Learned estimates of DFT results (not calculations).

When Y3Ge6N11 in P4bm is calculated with ML-r²SCAN, the r²SCAN bandgap excluding SOC is 3.25 eV.

We ran ML-r²SCAN on K₂Pa₂O₅F₂ in I4/mmm and found that its r²SCAN bandgap excluding SOC is 3.12 eV.

We ran ML-r²SCAN on K₅TlCl₆ in C2/m and found that its r²SCAN bandgap excluding SOC is 4.94 eV.

We ran ML-r²SCAN on K₄NaBr₅ in R-3m and found that its r²SCAN bandgap excluding SOC is 5.07 eV.

We ran ML-r²SCAN on Cs₃Ag₃P₂ in R-3m and found that its r²SCAN bandgap excluding SOC is 1.56 eV.

When C₄H₈Br₂CdN₈ in P2₁/c is calculated with ML-r²SCAN, the r²SCAN bandgap excluding SOC is 4.10 eV.

We ran ML-r²SCAN on Sr₂Ti₃SnO₉ in P2₁ and found that its r²SCAN bandgap excluding SOC is 1.75 eV.

When CeSe₂Br₂ in C2/m is calculated with ML-r²SCAN, the r²SCAN bandgap excluding SOC is 0.59 eV.

We ran ML-r²SCAN on TiP2S7 in Fddd and found that its r²SCAN bandgap excluding SOC is 1.11 eV.

We ran ML-r²SCAN on Ba5Ga4Te4S7 in Imm2 and found that its r²SCAN bandgap excluding SOC is 1.69 eV.

When SrCaCdO2Br2 in P-1 is calculated with ML-r²SCAN, the r²SCAN bandgap excluding SOC is 3.51 eV.

We ran ML-r²SCAN on KPbPaS₄ in Imma and found that its r²SCAN bandgap excluding SOC is 1.63 eV.

When Te₁₁MoO₃₆ in Pmmm is calculated with ML-r²SCAN, the r²SCAN bandgap excluding SOC is 1.53 eV.

We ran ML-r²SCAN on Ba₃NaNb₃O₁₁ in Pm and found that its r²SCAN bandgap excluding SOC is 2.64 eV.

We ran ML-r²SCAN on SrSbSe₂F in Pca2₁ and found that its r²SCAN bandgap excluding SOC is 0.72 eV.

We ran ML-r²SCAN on Sc₂WN₄ in Fmm2 and found that its r²SCAN bandgap excluding SOC is 1.14 eV.

When Y2SiO5 in C2/c is calculated with ML-r²SCAN, the r²SCAN bandgap excluding SOC is 5.44 eV.

We ran ML-r²SCAN on tristrontium tungstate (Sr₃WO₆) in P2₁/c and found that its r²SCAN bandgap excluding SOC is 3.48 eV.

We ran ML-r²SCAN on Sr₂ZrO₄ in Pbam and found that its r²SCAN bandgap excluding SOC is 4.06 eV.

When C₁₇H₁₄FIN₂S in P-1 is calculated with ML-r²SCAN, the r²SCAN bandgap excluding SOC is 2.78 eV.

When C₄H₁₀ClN in Pnma is calculated with ML-r²SCAN, the r²SCAN bandgap excluding SOC is 5.99 eV.

When Cs₃Lu₂Cl₉ in P321 is calculated with ML-r²SCAN, the r²SCAN bandgap excluding SOC is 5.56 eV.

We ran ML-r²SCAN on PbBi₂Ta₂O₉ in Cmcm and found that its r²SCAN bandgap excluding SOC is 2.58 eV.

When RbK₃Ni₂Sn₂ in Pm is calculated with ML-r²SCAN, the r²SCAN bandgap excluding SOC is 0.43 eV.

We ran ML-r²SCAN on Y₂SF₄ in R-3m and found that its r²SCAN bandgap excluding SOC is 4.21 eV.

When KTl₂SbBr₆ in R-3 is calculated with ML-r²SCAN, the r²SCAN bandgap excluding SOC is 2.91 eV.

When MgCdAs₄ in Pc is calculated with ML-r²SCAN, the r²SCAN bandgap excluding SOC is 1.10 eV.

When MgH₃₀C₂₆N₆O₈ in C2/c is calculated with ML-r²SCAN, the r²SCAN bandgap excluding SOC is 3.20 eV.

When K3CdMg2F9 in P-3m1 is calculated with ML-r²SCAN, the r²SCAN bandgap excluding SOC is 6.29 eV.

We ran ML-r²SCAN on SiBiSb₄S₁₁ in P-1 and found that its r²SCAN bandgap excluding SOC is 1.38 eV.

When Ba4Te2Pt3S2O20 in P-31c is calculated with ML-r²SCAN, the r²SCAN bandgap excluding SOC is 2.43 eV.

When In3AlP4 in P-43m is calculated with ML-r²SCAN, the r²SCAN bandgap excluding SOC is 1.71 eV.